Properties predicted by machine learning (not calculations)

Formula; Theory; Remark; Schottky barrier height for electrons [eV]
single-layer HfS₂ supported on NiAl(110); ML-r²SCAN+rVV10 with HSE06 band edges; this method failed a lab check; 0.31
single-layer MoSi₂N₄ supported on Pb(110); ML-r²SCAN+rVV10 with HSE06 band edges; this method failed a lab check; 0.12
monolayer MoSi2N4 on Pd(111); ML-r²SCAN+rVV10 with HSE06 band edges; this method failed a lab check; 0.70
single-layer MoSSe (S side down) supported on Tl(101̄0); ML-r²SCAN+rVV10 with HSE06 band edges; this method failed a lab check; 0.18
single-layer MoTe₂ supported on Cu₃Au(111); ML-r²SCAN+rVV10 with HSE06 band edges; this method failed a lab check; 0.54
monolayer MoS2 on VN(100); ML-r²SCAN+rVV10 with HSE06 band edges; this method failed a lab check; 0.22
monolayer ZrNCl on Sn(100); ML-r²SCAN+rVV10 with HSE06 band edges; this method failed a lab check; 0.19
monolayer SnO on Nb2CS2; ML-r²SCAN+rVV10 with HSE06 band edges; this method failed a lab check; 3.14